Surrogate-model predictions

formula  space group  system  functional  remark  result
zinc-blende InP  F-43m  C_In substitutional defect in the first coordination shell of the C_i defect  ML-HSE06  -  reaction energy gain for C_In(+1) + C_i(+2) → C_In–C_i(+3) 1.3 eV
wurtzite GaN  -  complex of arsenic replacing a gallium atom and a vacancy on the gallium site  ML-estimated HSE06  -  binding energy (positive if they attract) (As_Ga(+2) + v_Ga(-2) → As_Ga–v_Ga(0)) 2.48 eV
wurtzite zinc monoxide  -  substitutional Mg on the Zn site complexed with interstitial vanadium  surrogate HSE06  shallow levels aren't counted  transition level above valence band (+2/+1) 1.93 eV
GeO2  -  Br on interstitial sites [+1], rutile  ML-predicted HSE06  -  diffusion barrier 0.6 eV
baddeleyite-type HfO2  -  complex of potassium in place of one hafnium atom and a copper interstitial  ML-HSE06  -  binding energy (positive if they attract) (K_Hf(-1) + Cu_i(+2) → K_Hf–Cu_i(+1)) 0.77 eV
bixbyite In2O3  Ia-3  first-neighbour pair formed by one Zr atom in place of a host In atom and one Li atom in place of a host In atom  estimated HSE06  shallow levels aren't counted  +1/0 level relative to the VBM 0.61 eV
crystalline InGaZnO4, with Ga and Zn ordered in rows  -  1NN complex of Ga occupying one Zn site with substitutional Sb on the In site  ML-HSE06  -  equilibrium binding energy at the conduction band's bottom -0.64 eV
α-quartz SiO2  P3221  I substituting for O next to a K interstitial  surrogate HSE06  shallow levels aren't counted  +3/+2 thermodynamic level (from VBM) 0.02 eV